Crystal & Symmetry & Functional & Result \\
\hline
Zn2Au8Ga & Immm, orthorhombic & ML-r²SCAN & solar absorptance of an opaque sample 23.5 % \\
In7CrTe16O48 & Fmmm, orthorhombic & ML-r²SCAN & largest atomic magnetic moment 2.38 μB \\
ordered Hf0.5Ti0.5Ga4 & Pmma, orthorhombic & ML-r²SCAN & interband part of Im ε(ω) at a photon energy of 3 eV 24.9 \\
Rb2CsTcO4 & I-4 & ML-r²SCAN & predicted lowest direct bandgap 1.47 eV \\